Furthermore, VRuW2O8 exhibits an ML-estimated Young's modulus of 190 GPa.
We study Nb0.61Zr0.39C, whose ML-estimated Young's modulus is 481 GPa.
> what's the room-temperature ML-estimated elastic modulus E of Ti0.81Hf0.19N?
446 GPa
One useful number: Eu2CI5 has an ML-estimated Young's modulus E of 39.1 GPa.
Update: Zr0.17Ti0.83N0.935 ML-estimated Young's modulus is 440 GPa.